Rough figures, taken from calculations and perturbed at random

Crystal & System & Theory & Thermodynamic charge transition level (0/-2) from the valence band [eV] \\
\hline
w-AlN & O-on-N substitution next to Ge occupying one Al site & approximate HSE06 & 5.47 \\